Predictions of a model fitted to DFT for materials that may not exist (not first-principles results).

ML-r²SCAN+rVV10 run on Pm-3m Ca3SnO(110) on an I4/mmm Bi2O2Te(112) substrate (remark: this method failed a lab check) finished: work of separation = 1.47 J/m²
ML-HSE06 hybrid DFT run on Zn4ZrN4 (P-1), (110) surface, from the bulk band edges finished: ionization potential = 4.98 eV